Output of a DFT surrogate for known or invented materials (not simulated directly)

Calculations on tetragonal Ta₄AgGeC₂ [#139] with ML-r²SCAN yield a B/G ratio of 2.3.
With ML-r²SCAN, we obtain for La3YCu2Si5As4 [C2/m] a B/G ratio of 1.8.
Calculations on tetragonal intermetallic FeRh₃Al₂ [#123] with ML-r²SCAN yield a B/G ratio of 2.0.
Calculations on orthorhombic HfZr₂NiIr₂As₃ [#38] with ML-r²SCAN yield a B/G ratio of 2.4.